Estimated by a model fitted to DFT

| Crystal | Theory | Remark | W_sep [J/m^2] |
|---|---|---|---|
| P63/mmc VP(10-10) on Pmn21 Cu2MgSiS4(010) | ML-predicted r2SCAN+rVV10 | this method failed a lab check: work of separation | 0.74 |
| V (100) [Im-3m]/LaZn (110) [Pm-3m] | ML-predicted r2SCAN+rVV10 | - | 2.57 |
| Ti3AlC (100) [Pm-3m]/Ru2Si (001) [Pnma] | ML-predicted r2SCAN+rVV10 | - | 3.9 |
| Ni3P (101) [I-4]/HfB2 (10-11) [P6/mmm] | ML-predicted r2SCAN+rVV10 | - | 3.94 |
| Pm-3m TiTc(111) on P63mc ZnS(0001)A [4H polytype] | ML-predicted r2SCAN+rVV10 | this method failed a lab check: work of separation | 2.38 |
| Cu3Sn (001) [Pmmn]/Co2Al9 (101) [P2_1/c] | ML-predicted r2SCAN+rVV10 | - | 2.14 |
| Nb (110) [Im-3m]/ZrAl3 (001) [I4/mmm] | ML-predicted r2SCAN+rVV10 | - | 4.33 |
| Ce(111) on BaWO4(101) (scheelite structure) | ML-predicted r2SCAN+rVV10 | this method failed a lab check: a work of adhesion's change between two substrates | 0.84 |
| Fm-3m NbN(100) on Pnma TiB(101) | ML-predicted r2SCAN+rVV10 | - | 3.44 |
| P4/mmm TaRu(101) on Fm-3m Tl2PtCl6(100) | ML-predicted r2SCAN+rVV10 | this method failed a lab check: work of separation | 0.92 |
| KMgF3 (110) [Pm-3m]/ZnS (110) [F-43m] | ML-predicted r2SCAN+rVV10 | - | 0.8 |
| Au (111) [Fm-3m]/Bi2Se3O10 (100) [C2/c] | ML-predicted r2SCAN+rVV10 | this method failed a lab check: work of separation | 0.38 |
| WC (10-10) [P-6m2]/FePt (001) [P4/mmm] | ML-predicted r2SCAN+rVV10 | - | 4.95 |
| Y5Ge3 (10-10) [P6_3/mcm]/CdZnTe2 (100) [P-4m2] [zincblende (110)] | ML-predicted r2SCAN+rVV10 | this method failed a lab check: work of separation | 1.69 |
| P4/mbm Hf3Si2(110) on F-43m InAs(110) | ML-predicted r2SCAN+rVV10 | this method failed a lab check: work of separation | 2.62 |
| SrMg (100) [Pm-3m]/K2Pt (110) [Fm-3m] | ML-predicted r2SCAN+rVV10 | this method failed a lab check: work of separation | 1.32 |
| TiH2 (101) [I4/mmm]/TiAl3 (112) [I4/mmm] | ML-predicted r2SCAN+rVV10 | - | 2.35 |
| Nb3Sn (110) [Pm-3n]/Pt2B (0001) [P6_3/mmc] | ML-predicted r2SCAN+rVV10 | - | 4.63 |
| LaMg3 (110) [Fm-3m]/Zr2Se (110) [Pnnm] | ML-predicted r2SCAN+rVV10 | - | 1.99 |
| Ti6Ge5 (011) [Ibam]/Ta2C (0001) [P-3m1] | ML-predicted r2SCAN+rVV10 | - | 3.83 |
| HfTe2 (0001) [P-3m1]/TaO2 (100) [P4_2/mnm] | ML-predicted r2SCAN+rVV10 | - | 0.39 |
| TiAl3 (001) [I4/mmm]/HfB2 (11-20) [P6/mmm] | ML-predicted r2SCAN+rVV10 | - | 4.19 |
| MoTe2 (001) [P2_1/m]/Mg (10-11) [P6_3/mmc] | ML-predicted r2SCAN+rVV10 | - | 0.75 |
| Ru(0001) on Al-ended Ti2AlN(0001) (211 MAX structure) | ML-predicted r2SCAN+rVV10 | this method has passed no lab check, and failed one on pairs that react | 4.41 |